Machine-learning estimates, not calculations

Fd-3m TiW(110) [bcc (110)] on Pnma Ir2Si(010) by surrogate r2SCAN+rVV10 -> interfacial work of separation 6.03 J/m^2